## orthorhombic PtSi (011) on top of tetragonal Cu₂ZnSnSe₄ (100)
ML-r2SCAN+rVV10 with HSE06 band edges results
remark: this method failed a lab check
hole barrier: 0.51 eV